Surrogate-model predictions

Task: estimate the estimated r²SCAN+rVV10 result for I41/amd YSi2(101) on Pm-3m NbIr3(100).
Answer: work of separation per unit area 5.01 J/m2

Task: estimate the estimated r²SCAN+rVV10 result for Pm-3m Ti3AlN(110) on P6422 TaSi2(0001).
Answer: work of separation per unit area 4.51 J/m2

Task: estimate the estimated r²SCAN+rVV10 result for the tetragonal MnF₂(110)/cubic Rb₂PtCl₆(110) interface.
Answer: work of separation per unit area 0.36 J/m2

Task: estimate the estimated r²SCAN+rVV10 result for Ce(001) on PdSi(111) (MnP structure) (remark: this method has passed no lab check, and failed one on pairs that react).
Answer: interface separation energy 3.02 J/m2

Q: What does estimated r²SCAN+rVV10 give for the γ-Ni(100)/chalcopyrite AgAlTe₂(110) interface (remark: this method failed a lab check: work of separation)?
A: The work of separation per unit area is 1.96 J/m2.

Q: What does estimated r²SCAN+rVV10 give for Zn(0001) on top of HfO₂(001) (baddeleyite structure) (remark: this method failed a lab check: a work of adhesion's change between two substrates)?
A: The interface separation energy is 0.76 J/m2.

Q: What does estimated r²SCAN+rVV10 give for the normal spinel MgIn₂S₄(100)/orthorhombic SiS₂(010) interface?
A: The work of separation per unit area is 0.2 J/m2.

Task: estimate the estimated r²SCAN+rVV10 result for the cubic MgPd(100)/hexagonal Nb₄AlC₃(0001) interface.
Answer: work of separation per unit area 3.82 J/m2

Q: What does estimated r²SCAN+rVV10 give for Cmcm CaTi2O4(010) on Fm-3m K2PtCl6(100) (remark: this method failed a lab check: work of separation)?
A: The work of separation per unit area is 1.16 J/m2.

Q: What does estimated r²SCAN+rVV10 give for Sr(111) on top of PdSi(111) (MnP type) (remark: this method has passed no lab check, and failed one on pairs that react)?
A: The interface separation energy is 2.08 J/m2.

Task: estimate the estimated r²SCAN+rVV10 result for the rhombohedral NaTmS₂(10-14)/orthorhombic CaZrO₃(001) interface.
Answer: work of separation per unit area 0.91 J/m2

Q: What does estimated r²SCAN+rVV10 give for P4/mmm TiAl(110) on P-3m1 ZrTe2(0001)?
A: The work of separation per unit area is 1.05 J/m2.